## lanthanum thallium sulfide La4TlS2 (space group Cmcm, orthorhombic)
ML-r²SCAN, quasi-harmonic to first order results
direction-averaged linear expansion coefficient αL(300 K) computed with the r2SCAN functional: 11.0 ppm/K

## TaTi3Zn2C2 (space group Cmcm), neutral C vacancy, C-rich
ML-DFT (r2SCAN) results
formation energy: 3.17 eV

## Mn-Fe-Co-Ir compound Mn2Fe3Co12Ir (space group P1, triclinic)
ML-DFT (r2SCAN) results
E_form: -0.03 eV per atom

## Zn(0001) bonded to HfO2(210) (polar orthorhombic hafnia structure)
ML-r²SCAN+rVV10 with HSE06 band edges results
electron barrier height: 2.35 eV

## amorphous Si73Al16Ta11 oxynitride with 27% N
ML-DFT (r2SCAN) results
remark: a learned potential made the glass
formation energy: -2.34 eV per atom

## a-Ta0.7Ga0.3O2.2 deposited on Si
ML-r²SCAN with hybrid band edges results
remark: a learned potential made the glass; this method failed a lab check
conduction band discontinuity (Ta0.7Ga0.3O2.2 relative to Si): 0.75 eV

## Ru (space group P63/mmc), dilute Ca solute
ML-DFT (r2SCAN) results
heat of solution with respect to the pure elemental solute: 2.90 eV

## Hf2Au on a 4H-SiC(0001) substrate
ML-DFT (r2SCAN) results
interfacial energy σ: 1.42 J m⁻²

## In on a 4H-SiC(0001) substrate
ML-r²SCAN with HSE06 band edges results
remark: this method failed a lab check
electron barrier height: 1.26 eV

## Ca3BN2I3 (space group R32, rhombohedral)
ML-DFT (r2SCAN) results
κL (avg., isotopically pure, 300 K, r2SCAN-BTE): 1.23 W/(m·K)

## Y2Zr2Te3Se2S2 (space group P-1), (100) surface
ML-DFT (r2SCAN) results
ionization potential (IP): 5.63 eV

## bismuth cobalt manganese oxide Bi2CoMnO6 (space group R3, rhombohedral), (02-21) face, from the bulk band edges
ML-DFT (r2SCAN) results
ionization potential (IP): 5.19 eV

## amorphous Ge13Sb34S53
ML-DFT (r2SCAN) results
remark: a learned potential made the glass
low-frequency dielectric constant: 16.6

## titanium vanadium oxide TiVO3 (space group Pnma, orthorhombic), (1 2 1) face
ML-DFT (r2SCAN) results
E_ads of H2O (r2SCAN): -1.11 eV

## La5Au2O2 (space group Fmmm), La migration by the vacancy mechanism, path: the easiest
ML-r²SCAN on a learned potential's paths results
activation energy for migration: 0.75 eV

## Pd-Pt-Bi compound Pd3Pt2Bi2 (space group C2/m, monoclinic)
ML-DFT (r2SCAN) results
Drude plasma energy ħΩ_p: 4.41 eV

## hafnium tin selenide HfSnSe3 (space group R-3, rhombohedral)
ML-HSE06+D3 results
remark: without LO-TO splitting
highest phonon wavenumber at q = 0 (without LO–TO splitting): 216 cm^-1

## Al3Au on amorphous HfO2
ML-DFT (r2SCAN) results
remark: a learned potential made the glass
work of separation with slabs frozen at the interface geometry: 2.12 J m⁻²

## Sr3Li12Sb2As4 (space group R-3m)
ML-DFT (r2SCAN) results
ε∞: 7.38

## tetragonal CdAs2(110) with a hexagonal SrIn2P2(10-10) overlayer
ML-r²SCAN+rVV10 with HSE06 band edges results
band offset VBM(SrIn2P2) − VBM(CdAs2): 1.07 eV

## a-TiO0.44N1.04 deposited on SiGe
ML-r²SCAN with hybrid band edges results
remark: a learned potential made the glass; this method failed a lab check
conduction band discontinuity (Ti1O0.44N1.04 relative to SiGe): 0.15 eV

## interface of Al0.5625Ga0.4375As with AlAs, pseudomorphic on In0.6875Ga0.3125P(001)
ML-HSE06+SOC results
remark: this method failed a lab check
band offset CBM(AlAs) − CBM(Al0.5625Ga0.4375As): -0.22 eV

## a-ZnO0.73N0.18 deposited on Ge
ML-r²SCAN with hybrid band edges results
remark: a learned potential made the glass; this method failed a lab check
conduction band discontinuity (Zn1O0.73N0.18 relative to Ge): 0.02 eV

## CoAl(110) bonded to CaTiO3(001) (orthorhombic perovskite type)
ML-r²SCAN+rVV10 with HSE06 band edges results
electron barrier height: 0.15 eV

## cubic BN(110) with a cubic K2SiF6(111) overlayer
ML-r²SCAN+rVV10 with HSE06 band edges results
band offset VBM(K2SiF6) − VBM(BN): -2.24 eV

## Sr-Mg-Rh-Zn compound SrMgRhZn2 (space group P4/mmm, tetragonal)
ML-DFT (r2SCAN) results
Drude plasma energy ħΩ_p: 4.51 eV

## Ag2HgSiSe2S2 (space group C2, monoclinic)
ML-DFT (r2SCAN) results
bulk modulus B0: 48.1 GPa

## orthorhombic Ba3P4(110) with a cubic BN(110) overlayer
ML-r²SCAN+rVV10 with HSE06 band edges results
band offset VBM(BN) − VBM(Ba3P4): -3.04 eV

## Hf2ZrRh3 (space group P4/mmm), (111) surface
ML-DFT (r2SCAN) results
surface formation energy: 1.81 J m⁻²

## Ca-Mg-Mo compound CaMg2Mo (space group Cmcm, orthorhombic)
ML-DFT (r2SCAN) results
E_form: 0.15 eV per atom

## HfZr3Cu3AgPd4 (space group Cmcm, orthorhombic)
ML-DFT (r2SCAN) results
bulk modulus B0: 154 GPa

## Si5Te6 (space group R-3m), neutral Si vacancy, Si-rich
ML-DFT (r2SCAN) results
formation energy: -0.38 eV